## orthorhombic Cs2K2SiSnH12O12 (P2221)
ML-DFT (r2SCAN) results
hole eff. mass: 21.0 m₀

## monoclinic LaDy3S6 (P21/m)
ML-r²SCAN and r²SCAN+rVV10 results
static dielectric constant κ: 15.3

## rhombohedral Hf5B2CTe2 (R-3m)
ML-DFT (r2SCAN) results
predicted VBM–CBM gap: 0.00 eV

## Si0.5Ge0.5/In0.25Al0.75As0.125P0.875 on GaAs(001)
ML-HSE06+SOC results
remark: this method failed a lab check
conduction band offset (In0.25Al0.75As0.125P0.875 relative to Si0.5Ge0.5): 0.10 eV

## Hf2Si/ZnSe(001) interface
ML-DFT (r2SCAN) results
areal energy density of the interface: 0.30 J/m²

## orthorhombic V5As (Cmmm)
ML-DFT (r2SCAN) results
free-carrier plasma frequency: 3.35 eV

## Ta5NbC6 (C2/m)
ML-DFT (r2SCAN) results
shear modulus: 227 GPa

## monolayer GaTe on Mg(0001)
ML-r²SCAN+rVV10 with HSE06 band edges results
remark: this method failed a lab check
n-type barrier height: 0.44 eV